Q: What does ML-r2SCAN+rVV10 give for monoclinic Ti3AuN(2 4 -1) [Cm]?
A: The vacuum work function is 3.89 eV.

Task: estimate the ML-r2SCAN+rVV10 result for amorphous B0.47Ti0.31Al0.22O1.655 (remark: a learned potential made the glass).
Answer: formation energy -2.90 eV atom⁻¹

Task: estimate the ML-r2SCAN+rVV10 with HSE06 band edges result for Fm-3m HfC(100) on I-42d ZnSnP2(110) (remark: this method failed a lab check).
Answer: n-type Schottky barrier height 0.88 eV

Task: estimate the ML-HSE06+SOC result for the Al0.5In0.5As/Al0.375Ga0.625As0.5625Sb0.4375 heterojunction, strained to InP (110) (remark: this method failed a lab check).
Answer: VBO (In0.5Al0.5As − Al0.375Ga0.625As0.5625Sb0.4375) -0.49 eV

Q: What does ML-r2SCAN+rVV10 give for orthorhombic LiZnN [Pnma]?
A: The incompressibility is 122 GPa.

Task: estimate the ML-r²SCAN result for amorphous In0.34Sn0.26Al0.23Ga0.17O1.63 (remark: a learned potential made the glass).
Answer: static relative permittivity 13.4

Q: What does ML-r2SCAN with HSE06 band edges give for Hf2Si on ZnO(10-10) (remark: this method failed a lab check)?
A: The n-type Schottky barrier height is -0.25 eV.

Task: estimate the ML-r2SCAN+rVV10 result for orthorhombic Cs3K6Sc3Cr2S2Cl20 [Fdd2].
Answer: CBM effective mass 13.2 mₑ